{"compound": "AgPuCl6", "space_group": "P61", "method": "ML-DFT (r2SCAN)", "hole mass [m_e]": 5.3}
{"compound": "TaV2 on top of InGaAs2(110)", "method": "ML-DFT (r2SCAN)", "interface energy [J/m²]": 0.25}
{"compound": "CaZn2O3(001) surface", "space_group": "#19", "method": "ML-DFT (r2SCAN)", "surface energy [J/m2]": 1.04}
{"compound": "non-crystalline P0.73Al0.27O2.23", "method": "ML-DFT (r2SCAN)", "remark": "a learned potential made the glass", "static dielectric constant": 4.52}
{"compound": "MgSbO2Br", "space_group": "#11", "method": "ML-DFT (r2SCAN)", "electronic permittivity by r2SCAN": 4.10}
{"compound": "Mo2S3 on top of β-Ga2O3(100)", "method": "ML-DFT (r2SCAN)", "interface energy [J/m²]": 1.13}
{"compound": "Ba6SnHW2N2(10-11) surface", "space_group": "#194", "method": "ML-r2SCAN+rVV10", "surface energy [J/m2]": 0.58}
{"compound": "InGaAs (In fraction 0.6875)/In0.1875Al0.8125As0.5Sb0.5 heterojunction, strained to GaSb (001)", "method": "ML-HSE06+SOC", "remark": "this method failed a lab check", "hole barrier from the first layer into the second [eV]": 0.06}
{"compound": "La4Si2O8NI", "space_group": "#4", "method": "ML-DFT (r2SCAN)", "bulk modulus [GPa]": 93}
{"compound": "SrCaNb4O8", "space_group": "Pbcm", "system": "at 300 K", "method": "ML-DFT (r2SCAN)", "isotopically pure lattice thermal conductivity [W/(m K)]": 12.9}
{"compound": "SrTc2Te8", "space_group": "#164", "method": "ML-r2SCAN+rVV10", "hole mass [m_e]": 0.93}
{"compound": "amorphous Te72Y28 oxynitride with 29% N", "method": "ML-r2SCAN+rVV10", "remark": "a learned potential made the glass", "density [g/cm³]": 5.38}
{"compound": "Sn5Te4Pd2Se3", "space_group": "#225", "method": "ML-hybrid DFT (HSE06)", "predicted band gap [eV]": 0.00}
{"compound": "P42/mnm MoO2(101) on P-6m2 InSe(0001), fit 2", "method": "ML-r2SCAN+rVV10 with HSE06 band edges", "remark": "this method failed a lab check", "electron barrier [eV]": -0.29}
{"compound": "CuAlS2(110)/Ta2O5(100) heterointerface", "method": "ML-r2SCAN+rVV10 with HSE06 band edges", "valence offset (film less substrate) [eV]": 3.04}
{"compound": "amorphous Sc0.7Al0.3O1.5 on GaN", "method": "ML-r2SCAN with hybrid band edges", "remark": "a learned potential made the glass; this method failed a lab check", "electron barrier [eV]": 2.00}
{"compound": "Zn2Sn2As3P(20-1) surface", "space_group": "#5", "method": "ML-RPBE", "adsorption energy of N by RPBE [eV]": 1.17}
{"compound": "Zr2Sc4Ni3Au2O17", "space_group": "R3", "method": "ML-r2SCAN+U", "shear modulus [GPa]": 66}
{"compound": "Ba3BN3", "space_group": "#123", "system": "B self-interstitial", "method": "ML-hybrid DFT (HSE06)", "remark": "further charges may be stable", "transition level above valence band (+1/0) [eV]": 1.26}
{"compound": "Ag4TeSe5(231) surface", "space_group": "#87", "method": "ML-r2SCAN+rVV10", "surface energy [J/m2]": 0.53}
{"compound": "RbCeSiS4", "space_group": "#11", "system": "neutral S vacancy defect, sulfur-rich environment", "method": "ML-r2SCAN+rVV10", "defect formation energy [eV]": 2.91}
{"compound": "Ra2Nb4O7", "space_group": "#139", "method": "ML-DFT (r2SCAN)", "bulk modulus [GPa]": 157}
{"compound": "Y2Au4Ga3Al", "space_group": "#115", "method": "ML-DFT (r2SCAN)", "bulk modulus [GPa]": 111}
{"compound": "La0.5Bi0.5Sc0.5Y0.5O3/PbZr0.5Ti0.5O3 heterojunction, strained to PrScO3 (001)", "method": "an ML model of a dielectric-dependent hybrid+SOC", "remark": "this method failed a lab check", "hole barrier from the first layer into the second [eV]": -0.10}